amorphous SiO$_{2}$-doped Nb$_{2}$O$_{5}$ (24.6 mol% SiO$_{2}$); ML-r²SCAN+rVV10 (remark: a learned potential made the glass); E$_{form}$ -2.8 eV per atom
amorphous Si$_{0.78}$Ca$_{0.19}$Ba$_{0.03}$O$_{1.02}$N$_{0.5}$; ML-r²SCAN+rVV10 (remark: a learned potential made the glass); E$_{form}$ -2.4 eV per atom
amorphous SnO$_{2}$-In$_{2}$O$_{3}$-SiO$_{2}$-ZnO (14.2 mol% SiO$_{2}$, 10.9 mol% ZnO and 9.3 mol% In$_{2}$O$_{3}$, balance SnO$_{2}$); ML-r²SCAN+rVV10 (remark: a learned potential made the glass); E$_{form}$ -1.9 eV per atom
amorphous Y$_{79}$Mo$_{11}$La$_{10}$; ML-r2SCAN (remark: a learned potential made the glass); E$_{form}$ 0.2 eV per atom
amorphous Si66La27Al7 oxynitride with 37% N; ML-r²SCAN+rVV10 (remark: a learned potential made the glass); E$_{form}$ -2.5 eV per atom
amorphous Sn8Te70S22; ML-r²SCAN+rVV10 (remark: a learned potential made the glass); E$_{form}$ 0.0 eV per atom
amorphous Te$_{43}$Ge$_{35}$Si$_{22}$; ML-r²SCAN+rVV10 (remark: a learned potential made the glass); E$_{form}$ 0.1 eV per atom
amorphous As13Sb43Te44; ML-r²SCAN+rVV10 (remark: a learned potential made the glass); E$_{form}$ 0.1 eV per atom
amorphous Mo$_{46}$Ni$_{30}$P$_{24}$; ML-r2SCAN (remark: a learned potential made the glass); E$_{form}$ -0.2 eV per atom
amorphous Lu$_{2}$O$_{3}$-Al$_{2}$O$_{3}$-SiO$_{2}$ (34.2 mol% Al$_{2}$O$_{3}$ and 29.1 mol% SiO$_{2}$, balance Lu$_{2}$O$_{3}$); ML-r²SCAN+rVV10 (remark: a learned potential made the glass); E$_{form}$ -3.4 eV per atom
amorphous Hf$_{43}$Te$_{25}$Se$_{17}$Si$_{15}$; ML-r²SCAN+rVV10 (remark: a learned potential made the glass); E$_{form}$ -0.8 eV per atom
amorphous Sb$_{41}$Se$_{39}$Ge$_{20}$; ML-r²SCAN+rVV10 (remark: a learned potential made the glass); E$_{form}$ -0.1 eV per atom